| formula | space group | case | theory | monoisotopic lattice thermal conductivity [W/mK] |
|---|---|---|---|---|
| Ga4B6O15 | R3 | at 300 K | ML-DFT-r2SCAN | 7.8 |